# Approximate values from a learned model for known or invented materials (not calculations)

compound & space group & case & method & remark & result \\
\hline
Y$_{2}$Mg$_{2}$Ga & P4/mbm & - & ML-r²SCAN & - & electron-phonon resistivity at 300 K 55 μΩ-cm \\
NbPtSi/Si (100) metal-semiconductor junction, with Cl segregated at the interface & - & - & ML-r²SCAN with HSE06 band edges & this method failed a lab check & n-type Schottky barrier height 0.6 eV \\
V2SiO4 & Fddd & - & ML-HSE06 & - & ε$_{∞}$ 3.9 \\
germanium monosulfide & Pc & $\mathrm{V_{S}}$ & ML-DD-RSH-CAM & further charges may be stable & (+/0) level relative to the valence band maximum 0.4 eV \\
Co3Y4Ag & P-42m & - & ML-r²SCAN & - & formation energy -0.1 eV atom⁻¹ \\
Mg$_{2}$Ga$_{2}$Ag$_{2}$Te$_{3}$Se$_{3}$ & C2/c & - & ML-r²SCAN+rVV10 & - & estimated band gap 1.2 eV \\
CsNi2GeO3(AsO4) & R-3 & (11-20) surface & ML-r²SCAN+U+rVV10 & - & valence band maximum below the vacuum level 6.0 eV \\
CsYCdTe3 & Cmcm & (021) surface, from the bulk band edges & ML-HSE06 & - & valence band maximum below the vacuum level 4.7 eV \\
Fe$_{4}$Co$_{4}$C & I4/mmm & - & ML-r²SCAN & - & shear elastic modulus 78 GPa \\
K2LiCo(CN)6 & P21/c & (100) surface, from the bulk band edges & ML-r²SCAN & - & valence band maximum below the vacuum level 7.6 eV \\
Ho$_{2}$Te$_{4}$Au$_{5}$Se$_{2}$ & Pm & - & ML-r²SCAN+rVV10 & - & shear elastic modulus 16 GPa \\
amorphous As67Ti33 oxide & - & - & an ML model of a learned potential & - & mass density 3.7 g/cc \\
Rb2HfTe3 & C2/m & - & ML-r²SCAN+rVV10 & without LO-TO splitting & highest optical phonon frequency at Γ 165 cm^-1 \\
K (110) on top of orthorhombic perovskite-structured SrSnO$_{3}$ (001) & - & - & ML-r²SCAN+rVV10 with HSE06 band edges & - & n-type Schottky barrier height -0.2 eV \\
Nb-Al-O glass (cation ratio Nb:Al = 70:30) & - & - & ML-r²SCAN+rVV10 & a learned potential made the glass & formation energy -2.9 eV atom⁻¹ \\
SrCu(SeO4)2 & P-1 & - & ML-r²SCAN & - & ε$_{∞}$ 3.4 \\
antimony-tellurium-selenium glass (29 at.% Sb, 25 at.% Te and 46 at.% Se) & - & - & ML-r²SCAN+rVV10 & a learned potential made the glass & elastic modulus (E) 20 GPa \\
Al$_{3}$GaRe$_{2}$Ge$_{3}$W$_{4}$ & Pm & (110) surface plane & ML-r²SCAN & - & surface energy γ 2.1 J/m^2 \\
Ca (111) on top of orthorhombic perovskite-structured LaGaO$_{3}$ (010) & - & - & ML-r²SCAN+rVV10 with HSE06 band edges & - & n-type Schottky barrier height 1.7 eV \\
silver-germanium-tellurium glass (2 at.% Ag, 41 at.% Ge and 57 at.% Te) & - & - & ML-r²SCAN & a learned potential made the glass & static relative permittivity 32 \\
gallium-tellurium-selenium glass (11 at.% Ga, 11 at.% Te and 78 at.% Se) & - & - & ML-r²SCAN+rVV10 & a learned potential made the glass & mass density 4.6 g/cc \\
Au$_{2}$RhSb & P4/nmm & (001) surface plane & ML-r²SCAN & - & workfunction 4.8 eV \\
Co (0001) on top of scheelite-structured HfGeO$_{4}$ (001) & - & - & ML-r²SCAN+rVV10 with HSE06 band edges & - & n-type Schottky barrier height 2.1 eV \\
Al$_{44.1}$O$_{35.2}$N$_{20.7}$ glass & - & - & ML-r²SCAN & a learned potential made the glass & static relative permittivity 9 \\
interface of AgNb$_{x}$Sb$_{1-x}$O$_{3}$ (x = 0.75) with KTa$_{x}$Nb$_{1-x}$O$_{3}$ (x = 0.75) grown on KTa$_{0.75}$Nb$_{0.25}$O$_{3}$(001) & - & - & an ML model of a dielectric-dependent hybrid+SOC & this method failed a lab check & CBO (KTa$_{0.75}$Nb$_{0.25}$O$_{3}$ − AgNb$_{0.75}$Sb$_{0.25}$O$_{3}$) 0.4 eV \\
Zn-W-Ge-Si-O glass (cation ratio Zn:W:Ge:Si = 46:29:18:7) & - & - & ML-r²SCAN with HSE06's shift & a learned potential made the glass; this method failed a lab check & estimated Tauc band gap 4.3 eV \\
K$_{2}$NaAlP$_{2}$ & Ibam & (101) surface plane & ML-r²SCAN & - & surface energy γ 0.5 J/m^2 \\
PrErS$_{3}$ & P2$_{1}$/m & - & ML-HSE06 & 4f levels left out & estimated band gap 1.4 eV \\
La$_{3}$NTe$_{3}$ & I-4m2 & - & ML-r²SCAN & - & lattice contribution to the thermal conductivity at 300 K (directional average, single isotope per element, r2SCAN + BTE) 1.4 W/m-K \\
Ni2RuF8 & I-42m, #121 & - & ML-r²SCAN+U & - & estimated band gap 0.9 eV \\
Tl$_{3}$ZnCr$_{4}$O$_{14}$ & P6$_{3}$/mmc & - & ML-r²SCAN+U & - & formation energy -1.5 eV atom⁻¹ \\
film of hexagonal BN (0001) on tetragonal ZnSnAs$_{2}$ (110), fit 4 & - & - & ML-r²SCAN+rVV10 with HSE06 band edges & - & VBO (BN − ZnSnAs$_{2}$) -1.7 eV \\